ML estimates:

interface of Ca0.5Pb0.5Zr0.25Hf0.75O3 with KNbO3 on a (001) La0.5Bi0.5Sc0.5Lu0.5O3 substrate; an ML model of a dielectric-dependent hybrid+SOC (remark: this method failed a lab check); conduction-band edge of the second layer above that of the first layer: -2.45 eV
film of tetragonal MoO2(001) on WS3(001) (P4/nmm); ML-r2SCAN+rVV10 with HSE06 band edges (remark: this method failed a lab check); n-type SBH: -0.16 eV
Ru(0001)–1L Sb2Te3 interface; ML-r2SCAN+rVV10; ideal work of separation (unrelaxed): 1.99 J m⁻²
monoclinic In2AlAsP2 in No. 4; ML-r2SCAN+rVV10; hole effective mass mh*: 0.53 m₀